Neural-network predictions (not first-principles results).

ML-DFT (r2SCAN) gives ScIr2Ga4 (R-3m) an interband ε2 (1 eV) of 23.9.
ML-r2SCAN+rVV10 predicts that La12 Ni2 Se6 Ti3 V1 (Cm) has a formation energy with spin-orbit coupling of -1.07 eV/atom.